# A fitted model's guesses for possibly hypothetical materials

ML-r2SCAN meta-GGA predicts that AcSn3N5 (space group P212121) has a largest longitudinal d of 3 pC/N.
ML-r²SCAN+U gives CoTaRu₂O₅ (space group Amm2, no. 38) a magnetisation of 0.00 T.
ML-r2SCAN meta-GGA predicts that Au$_{7}$Pd$_{14}$Zn$_{3}$Zr$_{14}$Sm (space group Pm) has a rms Fermi velocity of 2.8 ×10⁵ m/s.
ML-r2SCAN meta-GGA predicts that Sn$_{3}$Ni$_{12}$Ta (space group P4/mmm) has a width of hyperbolic range of 0.00 eV.
ML-r²SCAN+rVV10 predicts that Ta$_{4}$YCs$_{5}$Se$_{12}$ (space group P4$_{2}$/m) has a distance to the next conduction band of 0.0 eV.
ML-r2SCAN meta-GGA gives GaBr$_{3}$O$_{9}$ (space group P-1) an elastic constant (C13) of 22 GPa.
ML-r2SCAN meta-GGA gives Y$_{2}$Ga$_{2}$Ge$_{4}$Ir$_{3}$Pt$_{3}$ (space group Cccm) an interband ε2 (1.25 eV) of 21.
ML-r2SCAN meta-GGA gives CdNaRbCl$_{4}$ (space group P2$_{1}$/m) a density of 2.9 g/cm³.
ML-r²SCAN+U gives TaTiO4 (space group C2/m) (at 300 K) a lattice thermal conductivity in 100 nm grains of 6 W/(m K).
ML-r2SCAN meta-GGA predicts that Sc$_{4}$AsSiC$_{2}$ (space group Pmm2) has a least unscreened plasma energy over polarisations of 0.7 eV.
ML-HSE06 hybrid DFT predicts that ZrMo2N4 (space group Pmn21) has an estimated least direct gap of 1.0 eV.
ML-r2SCAN meta-GGA predicts that In$_{2}$IrHo (space group Cmcm) has a hydrostatic bulk modulus of 106 GPa.
ML-r²SCAN with spin–orbit coupling predicts that C10H6Br4O4S2 (space group P21/c) has a valence spin splitting of 0.0 meV.
ML-r2SCAN meta-GGA predicts that RuRhZnMn (space group F-43m) has a reflectance (650 nm) of 61 %.
ML-r2SCAN meta-GGA predicts that PbNiNd$_{2}$ (space group I4/mmm) (remark: 4f moments left out) has a magnetisation of 0.02 T.
ML-r2SCAN meta-GGA predicts that CuPd$_{6}$Co (space group Fm-3m) has a bulk over shear modulus of 3.2.